Machine-learning estimates for possibly hypothetical materials

- Sc3YGa2 in P4/mmm: ML-DFT-r2SCAN plasma energy 2.8 eV
- AlO₄Sb(110) surface in I4₁md, #109, from the bulk band edges: ML-DFT-HSE06 VBM depth below vacuum 9.3 eV
- solid solution of strontium in copper at a temperature of 550 K: ML-DFT-r2SCAN intergranular segregation free energy -2.0 eV
- Mn3Ti5As5 in P-3m1: ML-DFT-r2SCAN B_0 109 GPa
- amorphous Hf₀.₇₇Al₀.₂₃O₁.₆₁₆N₀.₁₈: ML-r2SCAN+rVV10 (remark: a learned potential made the glass) formation energy E_f -3.4 eV atom⁻¹
- MgP2O6 in Cc, Tl on Mg's site, in the growth that favours it most: ML-r2SCAN with HSE06 band edges (remark: further charges may be stable) defect formation energy E^f for a mid-gap Fermi level 1.0 eV
- single-layer phosphorene on a Co(101̄0) electrode: ML-r2SCAN+rVV10 with HSE06 band edges (remark: this method failed a lab check) barrier height Φ_Bn 0.6 eV
- Cu₂HfNi(010) surface in P1, #1: ML-DFT-r2SCAN E_surf 2.0 J m-2